Machine-learning estimates, not calculations

Ti2GaC(0001) (P63/mmc) on top of Sr2Si(100) (Pnma) was studied in surrogate r2SCAN+rVV10 (remark: this method failed a lab check: work of separation), where its separation work equals 1.97 J m⁻².
Within surrogate r2SCAN+rVV10, Cu2CdGeSe4(103) (I-42m) on top of Cu2ZnGeSe4(103) (I-42m) is found to have a separation work of 1.24 J m⁻².
Within surrogate r2SCAN+rVV10, NbN(100) (Fm-3m) on top of CaSe(100) (Fm-3m) (remark: this method failed a lab check: work of separation) is found to have a separation work of 0.68 J m⁻².
P6/mmm YGa2(10-11) on Fm-3m AgBr(110) was studied in surrogate r2SCAN+rVV10 (remark: this method failed a lab check: work of separation), where its separation work equals 1.42 J m⁻².
Pnma NiSi(111) on R-3m NaRhO2(10-14) was studied in surrogate r2SCAN+rVV10 (remark: this method failed a lab check: work of separation), where its separation work equals 2.36 J m⁻².
Within surrogate r2SCAN+rVV10, Y2Si2O7(110) (C2/m) on top of TeO2(110) (P41212) is found to have a separation work of 1.01 J m⁻².
Within surrogate r2SCAN+rVV10, the K(110)/InTaO4(−111) (wolframite type) interface (remark: this method failed a lab check: a work of adhesion's change between two substrates) is found to have an ideal work of separation (W_sep) of 0.99 J m⁻².
Within surrogate r2SCAN+rVV10, the La(111)/VSi2(0001) (C40 type) interface (remark: this method has passed no lab check, and failed one on pairs that react) is found to have an ideal work of separation (W_sep) of 2.77 J m⁻².
Within surrogate r2SCAN+rVV10, Yb(111) (Fm-3m) on top of Zr(0001) (P63/mmc) is found to have a separation work of 2.27 J m⁻².
Within surrogate r2SCAN+rVV10, Hf2Si(211) (I4/mcm) on top of Dy(0001) (P63/mmc) is found to have a separation work of 2.74 J m⁻².
K(110) on ZrSi2(001) (C49 structure) was studied in surrogate r2SCAN+rVV10 (remark: this method has passed no lab check, and failed one on pairs that react), where its ideal work of separation (W_sep) equals 0.87 J m⁻².
Within surrogate r2SCAN+rVV10, MgS(100) (Fm-3m) on top of ZnO(10-10) (P63mc) is found to have a separation work of 0.95 J m⁻².
Within surrogate r2SCAN+rVV10, Tl(0001) (P63/mmc) on top of Ca2Ge(001) (Pnma) (remark: this method failed a lab check: work of separation) is found to have a separation work of 0.95 J m⁻².
Pd3Sn(100) (Pm-3m) on top of W(110) (Im-3m) was studied in surrogate r2SCAN+rVV10, where its separation work equals 4.76 J m⁻².
Fm-3m ThN(111) on I4/mcm CuAl2(110) was studied in surrogate r2SCAN+rVV10, where its separation work equals 2.92 J m⁻².
P-62m Pd2Ge(11-21) on Fd-3m LiZn(111) was studied in surrogate r2SCAN+rVV10, where its separation work equals 1.98 J m⁻².
Within surrogate r2SCAN+rVV10, Ti2AlC(0001) (P63/mmc) on top of ZrW2(110) (Fd-3m) is found to have a separation work of 4.42 J m⁻².
TlAgTe(100) (Pnma) on top of PbBr2(001) (Pnma) was studied in surrogate r2SCAN+rVV10, where its separation work equals 0.43 J m⁻².
Within surrogate r2SCAN+rVV10, TeO3(0001) (R-3c) on top of ZnGeO3(0001) (R-3) is found to have a separation work of 1.96 J m⁻².
Within surrogate r2SCAN+rVV10, Ga2Te5(101) (I4/m) on top of TlInS2(10-12) (P63/mmc) is found to have a separation work of 0.44 J m⁻².
InBi(001) (P4/nmm) on top of HfIr3(100) (Pm-3m) was studied in surrogate r2SCAN+rVV10, where its separation work equals 3 J m⁻².
Gd2Ti2O7(110) (Fd-3m) on top of Li2Se(110) (Fm-3m) was studied in surrogate r2SCAN+rVV10, where its separation work equals 0.8 J m⁻².
Within surrogate r2SCAN+rVV10, P63/mmc Re(10-10) on Fm-3m TaC(100) is found to have a separation work of 3.42 J m⁻².
Pnma Pd3B(001) on Pm-3m TlCl(110) was studied in surrogate r2SCAN+rVV10 (remark: this method failed a lab check: work of separation), where its separation work equals 0.99 J m⁻².
Within surrogate r2SCAN+rVV10, Dy2O2Te(103) (I4/mmm) on top of Bi2O2Te(103) (I4/mmm) is found to have a separation work of 1.3 J m⁻².
ScRh3(110) (Pm-3m) on top of TmTl(110) (Pm-3m) was studied in surrogate r2SCAN+rVV10, where its separation work equals 4.01 J m⁻².
Ni(100) (Fm-3m) on top of RuSi(100) (P213) was studied in surrogate r2SCAN+rVV10 (remark: this method failed a lab check: work of separation), where its separation work equals 4.35 J m⁻².
I41md NbAs(101) on P-3m1 Ta2C(10-10) was studied in surrogate r2SCAN+rVV10, where its separation work equals 4.48 J m⁻².
Cmcm YSi(001) on P-62m Pt2Ge(10-10) was studied in surrogate r2SCAN+rVV10, where its separation work equals 3.19 J m⁻².
Within surrogate r2SCAN+rVV10, the Au(111)/TiSi(110) (FeB type) interface (remark: this method has passed no lab check, and failed one on pairs that react) is found to have an ideal work of separation (W_sep) of 2.5 J m⁻².
Within surrogate r2SCAN+rVV10, Fd-3m LaPt2(111) on R-3c Zr3O(0001) is found to have a separation work of 3.37 J m⁻².
Pt3Ge(101) (I4/mcm) on top of B13C2(0001) (R-3m) was studied in surrogate r2SCAN+rVV10, where its separation work equals 4.22 J m⁻².